Formula & Space group & Functional & Hole density of states mass [m_e] \\
\hline
Cs$_2$I$_6$KLu & Fm-3m, no. 225 & ML-r²SCAN+rVV10 & 6 \\